A machine-learned model estimated all of the following values to approximate the stated functional; they are not calculations or measurements. Some random noise has been added.

The predicted capture energy (drop in energy on adding one neutral interstitial to the neutral cluster) for the complex formed when the F_i defect joins a dopant-vacancy complex of composition Se2V in diamond cubic Si (Fd-3m), using ML-estimated HSE06, is about 2.8 eV.
In the ML-estimated r²SCAN description of a single vanadium interstitial at the Si(001) face beneath a layer of EuSi2 (remark: an idealized interface), the best-site segregation energy is -2.7 eV.
The entry for the Cu(001)/rock salt-type NbC(110) stack with 12.4 atoms of F per square nanometre between the layers (remark: this method has passed no lab check, and failed one on pairs that react) records the ML-estimated r2SCAN+rVV10 impurity-modified work of separation as 1.1 J m-2.
The binding energy (positive if they attract) (between neutral defects) for the Zr–B complex (Zr(Zn)–Bᵢ) in B4 zinc monoxide, according to ML-estimated HSE06, is about 0.39 eV.
The work of separation (relaxed separated slabs minus the joined interface, per unit area, with the impurity on its preferred side) obtained with ML-estimated r2SCAN+rVV10 for the W(110)/Ta-ended TaN(0001) (tungsten carbide type) interface after the addition of H at an areal density of 10.3 nm^-2 (remark: this method has passed no lab check, and failed one on pairs that react) is about 4.3 J m-2.
The ML-estimated HSE06 association energy (positive if bound) for neutral defects for a H substitutional on Si paired with a Ni substitutional on Ge in zinc-blende SiGe (an ordered alloy) is 1.05 eV.
In this work, the relaxed film-substrate work of separation for Ru(0001) on Zr-ended orthorhombic perovskite-type CaZrO3(010) with 7.3 atoms/nm² of N between them (remark: not checked against measurements) at the ML-estimated r²SCAN level is 0.63 J m-2.
